rhombohedral Li4Fe3SeO4F9 (R-3m); ML-r2SCAN+U (remark: without LO-TO splitting); maximum zone-center phonon frequency (no LO-TO splitting) 812 cm⁻¹